a-Zr$_{21.2}$P$_{9}$B$_{1.9}$O$_{67.8}$ was studied in ML-r2SCAN (remark: a learned potential made the glass), where its static dielectric constant equals 14.5.
a-Pb$_{25}$Zr$_{16.7}$O$_{58.3}$ was studied in ML-r2SCAN (remark: a learned potential made the glass), where its static dielectric constant equals 21.9.
Within ML-r2SCAN, amorphous silicon-tellurium-sulfur (54 at.% Si, 27 at.% Te and 19 at.% S) (remark: a learned potential made the glass) is found to have a static dielectric constant of 10.2.
Within ML-r2SCAN, amorphous germanium-tellurium-sulfur (27 at.% Ge, 31 at.% Te and 42 at.% S) (remark: a learned potential made the glass) is found to have a static dielectric constant of 11.2.